La on K's site in KLaSe2 (R-3m) (in the growth that favours it most) was studied in ML-r²SCAN+rVV10 with HSE06 band edges (remark: further charges may be stable), where its defect formation enthalpy with the Fermi energy at midgap equals -1.42 eV.

a (011)-oriented AgAlAuO4Sc surface (I222, orthorhombic) was studied in ML-r²SCAN+rVV10, where its surface energy σ equals 1.27 J m-2.

P-31m CaSb2O6(10-12) on Pbcn MgNb2O6(010) was studied in ML-r²SCAN+rVV10 (remark: this method failed a lab check), where its interfacial work of separation equals 1.42 J m-2.

the AlP–Hg0.0625Zn0.9375Te heterointerface, strained to InP (001) was studied in ML-HSE06 + spin-orbit coupling (remark: this method failed a lab check), where its valence band offset E_v(AlP) − E_v(Hg0.0625Zn0.9375Te) equals -0.78 eV.

a-In2O3-GeO2-HfO2-SnO2 (31.2 mol% GeO2, 21.3 mol% HfO2 and 5.7 mol% SnO2, balance In2O3) was studied in ML-r2SCAN (remark: a learned potential made the glass), where its dielectric constant κ (static) equals 14.9.

NiTa2O6 (Pbcn) was studied in ML-r2SCAN (remark: without LO-TO splitting), where its highest optical phonon frequency at Γ equals 892 cm-1.

Within ML-r²SCAN+rVV10, the interchange of one Na atom and one P atom in AlCs2NaP2 (Ibam, orthorhombic) (charge: 0) is found to have an energy required to interchange two atoms on nearby lattice sites of 2.67 eV.

monolayer PdSe2 on Ta(111) was studied in ML-r²SCAN+rVV10 with HSE06 band edges (remark: this method failed a lab check), where its electron injection barrier equals 1.33 eV.